Q: What does ML-r2SCAN+rVV10 give for TlSi2GeH2F15 (space group P-1) (at 300 K)?
A: The phonon thermal conductivity of the isotopically pure crystal is 0.84 W/(m·K).